# Learned estimates of DFT results for possibly hypothetical materials (not calculations)

ML-r²SCAN+rVV10 run on Ba2SrTe3 (Pc, No. 7), temperature: 300 K finished: frequency below which heat is carried (90%) = 80 cm-1
ML-DFT (r2SCAN) run on CsPO2F2 (Pnma, No. 62), temperature: 300 K finished: frequency below which heat is carried (90%) = 178 cm-1
ML-r²SCAN+rVV10 run on Rb3Cd3Cu2Cl11 (P1, No. 1), temperature: 300 K finished: frequency below which heat is carried (90%) = 63.8 cm-1
ML-r²SCAN+U run on Sr2NiUO6 (P21/c), at 300 K finished: frequency below which heat is carried (90%) = 260 cm-1
ML-DFT (r2SCAN) run on NpBiO4 (C2/c, No. 15), temperature: 300 K finished: frequency below which heat is carried (90%) = 340 cm-1
ML-DFT (r2SCAN) run on In7TiIrO8 (F-43m, No. 216), temperature: 300 K finished: frequency below which heat is carried (90%) = 105 cm-1
ML-r²SCAN+rVV10 run on La3CuSn2Se7O7 (P63), at 300 K finished: frequency below which heat is carried (90%) = 104 cm-1
ML-DFT (r2SCAN) run on CaNd2ZnS5 (I4/mcm, No. 140), temperature: 300 K finished: frequency below which heat is carried (90%) = 151 cm-1